ML-DFT (r2SCAN) gives a (1 1 -1)-oriented surface of Ge3PbO8 (P2, monoclinic) a surface energy γ of 1.0 J/m2. ML-DFT (r2SCAN) predicts that a (0 0 1)-oriented surface of Sr4Hf3O10 (I4/mmm, tetragonal) (from the bulk band edges) has an ionization energy of 4.6 eV. ML-HSE06+SOC predicts that In0.125Al0.375Ga0.5N/In0.25Al0.75N on a (0001) GaN substrate (remark: this method failed a lab check) has a conduction band offset ΔE_c (positive if lower in In0.125Al0.375Ga0.5N) of 0.0 eV. ML-r2SCAN+rVV10 with HSE06 band edges predicts that the ML PbI2/Rh(100) interface (remark: this method failed a lab check) has an E_c − E_F at the interface of 1.2 eV. ML-DFT (r2SCAN) predicts that Ba2Ca28Y7Ru (Pma2, orthorhombic) has a G of 10 GPa. ML-DFT (r2SCAN) predicts that the (001) surface of MoSbO5 (P-1) (from the bulk band edges) has an ionization energy of 7.0 eV. an ML model of the study of a defect (r2SCAN, against HSE06's band edges) gives N on O's site in CaPtO3 (P21/m) (remark: further charges may be stable) a ΔE_f of the defect at midgap under optimal growth conditions for its formation of 3.3 eV. ML-r2SCAN with HSE06 band edges predicts that interstitial Cl in FeCl2 (P42/mnm) (remark: further charges may be stable) has a (+1/0) charge transition level above the VBM of 0.9 eV. ML-r2SCAN with HSE06 band edges gives Al substituting for Mg (AlMg) in magnesium selenide (MgSe) (Fm-3m, cubic) (at the allowed chemical potentials that minimize its formation energy) (remark: further charges may be stable) a defect formation energy with E_F halfway between the VBM and CBM of 0.2 eV. ML-r2SCANh gives lithium peroxide (Li2O2) (P63/mmc, hexagonal) (remark: without LO-TO splitting) a highest phonon wavenumber at q = 0 (without LO–TO splitting) of 883 cm-1. ML-r2SCAN+rVV10 gives the (111) surface of Sr2Pa2O7 (Fd-3m) (from the bulk band edges) an ionization energy of 4.9 eV. ML-r2SCAN with HSE06 band edges predicts that Sr substituting for Ba (SrBa) in baryte (barium sulfate) (at the allowed chemical potentials that minimize its formation energy) (remark: further charges may be stable) has a defect formation energy with E_F halfway between the VBM and CBM of 0.0 eV. ML-DFT (r2SCAN) predicts that amorphous Zr47Hf36Pd11Ti6 (remark: a learned potential made the glass; the modulus is about 15% above a fully relaxed glass's) has an E of 74 GPa. ML-r2SCAN with HSE06 band edges gives F vacancy in Cs4KLiEr3Ga3F24 (P1) (remark: further charges may be stable; 4f levels left out) a (0/-1) charge transition level above the VBM of 6.8 eV. ML-hybrid DFT (HSE06) predicts that N substituting for Te (NTe) in ordered In0.5Ga0.5Te (I-42d, tetragonal) (remark: further charges may be stable) has a (0/-1) charge transition level above the VBM of 0.0 eV. ML-r2SCAN+rVV10 gives Cd(0001) bonded to Ca-terminated CaZrO3(010) (remark: this method failed a lab check) an interfacial cleavage energy of 0.7 J/m2.